Output of a DFT surrogate for possibly hypothetical materials (not first-principles results)

Compound  Symmetry  Method  Predicted energy gap [eV]
CeKAs2O7  Pnma, orthorhombic  ML-r2SCAN+U  1.69
Ca2Ge2Sb  P4/mbm, tetragonal  ML-r2SCAN+rVV10  0.00
Fe2B2H  P63/mmc, hexagonal  ML-r²SCAN  0.00
Lu3C2Sb  P63/mmc, hexagonal  ML-r²SCAN  0.00
intermetallic La4RhGa12  Im-3m, cubic  ML-r²SCAN  0.00
Mn2PbGeS4  I-42m, tetragonal  ML-r²SCAN  1.25
Mn2Pt9Al  P4/mmm  ML-r²SCAN  0.00
Nb2S3I4  C2, monoclinic  ML-vdW-DF-cx  0.94